Compound, Symmetry, Case, Functional, Remark, Transition level above valence band (+1/0) [eV]
Bi1 Gd1 O16 Zr6, I-4m2, Cl dopant on an O site (Cl_{O}), ML-HSE06, further charges may be stable, 2.59
ordered Mg0.4Cd0.6Te0.2S0.8, I-4m2, Cu dopant on a Mg site (Cu_{Mg}), ML-HSE06, further charges may be stable, 0.01
Cu2 Ge1 S1 Te3 Zn1, Cm, Pm dopant on a Zn site (Pm_{Zn}), ML-HSE06, further charges may be stable; 4f levels left out, 0.51
N2 O2 Pt1, R-3m, H in an interstitial position (H_{i}), ML-HSE06, further charges may be stable, 2.16
Be1 Sb2 Sn1, I-42d, vacant Sn site (Va_{Sn}), ML-HSE06, further charges may be stable, 0.01
Ba1 S1 Se1, Cccm, F dopant on a S site (F_{S}), ML-HSE06, further charges may be stable, 0.51
Ge1 Hg1 Mn1 O4, Pnma, N dopant on an O site (N_{O}), ML-HSE06, further charges may be stable, 0.18
B2 Cs1 O6 Ta1, Pmn21, N dopant on an O site (N_{O}), ML-r²SCAN with HSE06 band edges, further charges may be stable, 0.71
gold trisulfide, Pbcn, N dopant on a S site (N_{S}), ML-HSE06, further charges may be stable, 0.19
BaTaNbO6, P-1, interstitial Ta, ML-HSE06, further charges may be stable, 4.31
Ag1 Ga1 Mg1 Se3, Cm, vanadium dopant on a Mg site, ML-HSE06, further charges may be stable, 0.47
Ge1 Hg2 O4, Fddd, Cl dopant on an O site (Cl_{O}), ML-HSE06, further charges may be stable, 2.30
barium metatitanate, C2221, H in an interstitial position (H_{i}), ML-HSE06, further charges may be stable, 3.51
calcium monoselenide, Fm-3m, Cu dopant on a Ca site (Cu_{Ca}), ML-r²SCAN+rVV10 with HSE06 band edges, further charges may be stable, 0.25
ZnSn2O5, Cmcm, In on Zn's site, ML-r²SCAN with HSE06 band edges, further charges may be stable, 2.72
ordered Mg0.125Cd0.875Te, F-43m, Sc dopant on a Mg site (Sc_{Mg}), ML-r²SCAN+rVV10 with HSE06 band edges, further charges may be stable, 1.69
ordered CdGe0.5Si0.5P2, I-4, C dopant on a Si site (C_{Si}), ML-HSE06, further charges may be stable, 0.01
Cu2MgSiSe4, Pmn21, V on Mg's site, ML-DD-RSH-CAM, further charges may be stable, 0.60
Ca1 O4 Re1, Pbcn, C dopant on an O site (C_{O}), ML-r²SCAN with HSE06 band edges, further charges may be stable, 0.67
P1 Sr1 Te3, P21/c, O dopant on a P site (O_{P}), ML-r²SCAN+rVV10 with HSE06 band edges, further charges may be stable, 0.79
Ca9CdO10, C2/m, interstitial O, ML-r²SCAN with HSE06 band edges, further charges may be stable, 0.59
In1 K1 S2, R-3m, Sn dopant on an In site (Sn_{In}), ML-HSE06, further charges may be stable, 2.08
Lu3 N1 O1 S2, C2/m, vacant S site (Va_{S}), ML-HSE06, further charges may be stable, 2.41
hafnium(IV) oxide, P21/c, vacant O site (Va_{O}), ML-DD-RSH-CAM, further charges may be stable, 4.97